Output of a DFT surrogate for known or invented materials.

Within ML-DFT-r2SCAN, Cs₄Pd₇Cu₂ (No. 166) is found to have an interband ε2 (2 eV) of 13.
Within ML-DFT-r2SCAN, Sm₂Nb₆Zn₆SiGe₄ (No. 38) is found to have an interband ε2 (2 eV) of 22.